Estimated by a model fitted to DFT

crystal, method, remark, work of separation W_sep [J m-2]
R-3m SrCN2(01-12) on Pmc21 AlInN2(100) [wurtzite (11-20)], surrogate r2SCAN+rVV10, -, 1.08
PdCoO2(01-12) [R-3m] grown on LaMg3(110) [Fm-3m], surrogate r2SCAN+rVV10, -, 3.03
Cmc21 BaMgF4(010) on F-43m InP(110), surrogate r2SCAN+rVV10, -, 0.68
ScS(100) [Fm-3m] grown on HfSiS(001) [P4/nmm], surrogate r2SCAN+rVV10, -, 1.27
Ho(0001) [P63/mmc] grown on MoTe2(0001) [P63/mmc], surrogate r2SCAN+rVV10, this method failed a lab check: work of separation, 1.74
R-3m Sb2Te3(0001) on R-3 MnTiO3(0001), surrogate r2SCAN+rVV10, -, 0.45
C2/m Ga4GeO8(001) on I-42d AgInSe2(110), surrogate r2SCAN+rVV10, -, 0.75
Pa-3 PdAs2(111) on I4/mcm TlInTe2(100), surrogate r2SCAN+rVV10, this method failed a lab check: work of separation, 0.87
Cu3Al(100) [Pmmn] grown on TlAgTe(001) [Pnma], surrogate r2SCAN+rVV10, this method failed a lab check: work of separation, 1.22
NdGa2(0001) [P6/mmm] grown on Ba3As2O8(0001) [R-3m], surrogate r2SCAN+rVV10, this method failed a lab check: work of separation, 0.84
R32 Ni3S2(10-11) on R-3m LiCoO2(10-14), surrogate r2SCAN+rVV10, this method failed a lab check: work of separation, 1.25
Mo(111) [Im-3m] grown on WSe2(0001) [P63/mmc], surrogate r2SCAN+rVV10, this method failed a lab check: work of separation, 1.11
BN(0001) [P63/mmc] grown on Zr3GeO8(001) [I-42m], surrogate r2SCAN+rVV10, -, 0.39
Ca-terminated CaZrO3(010) with a Ti(0001) overlayer, surrogate r2SCAN+rVV10, this method failed a lab check: a work of adhesion's change between two substrates, 1.81
Ti3InN(111) [Pm-3m] grown on Na2S(111) [Fm-3m], surrogate r2SCAN+rVV10, this method failed a lab check: work of separation, 0.59
NbSe2(0001) [P63/mmc] grown on SmRh(110) [Pm-3m], surrogate r2SCAN+rVV10, -, 1.87
Pm-3m NbO(100) on P-3m1 SiTe2(01-11), surrogate r2SCAN+rVV10, -, 2.65
Fe2B(001) [I4/mcm] grown on Ti(0001) [P63/mmc], surrogate r2SCAN+rVV10, -, 5.58
RuAl(111) [Pm-3m] grown on MoC(11-20) [P-6m2], surrogate r2SCAN+rVV10, -, 4.59
AlF3(11−20) with a Sr(001) overlayer, surrogate r2SCAN+rVV10, this method failed a lab check: a work of adhesion's change between two substrates, 0.62
P4/mmm Ba2Nb5O9(001) on Cmcm BaPd(111), surrogate r2SCAN+rVV10, -, 1.71
NbB(010) with a CuPd(110) overlayer, surrogate r2SCAN+rVV10, "this method has passed no lab check, and failed one on pairs that react", 4.16
NiB(010) [Cmcm] grown on MgGeP2(100) [I-42d], surrogate r2SCAN+rVV10, this method failed a lab check: work of separation, 1.75
R-3m Ba2PCl(10-14) on P42/ncm AuBr(001), surrogate r2SCAN+rVV10, -, 0.43
Zr(10-11) [P63/mmc] grown on InAs(100) [F-43m], surrogate r2SCAN+rVV10, this method failed a lab check: work of separation, 2.96
Ag(111) [Fm-3m] grown on Ti2O3(0001) [R-3c], surrogate r2SCAN+rVV10, -, 1.73
Pm-3m HfIr3(111) on P63/mmc Be(0001), surrogate r2SCAN+rVV10, -, 4.72
P63/mmc Dy(10-11) on I41/amd Mg2NF(101), surrogate r2SCAN+rVV10, this method failed a lab check: work of separation, 1.54
Pa(110) [I4/mmm] grown on Al2O3(0001) [R-3c], surrogate r2SCAN+rVV10, this method failed a lab check: work of separation, 2.23
Ir2Si(001) [Pnma] grown on Sb2S3(101) [Pnma], surrogate r2SCAN+rVV10, this method failed a lab check: work of separation, 2.04
PrB6(111) [Pm-3m] grown on W(111) [Im-3m], surrogate r2SCAN+rVV10, -, 3.24
P63/mmc NiSb(0001) on Pm-3m TbHg(111), surrogate r2SCAN+rVV10, -, 2.96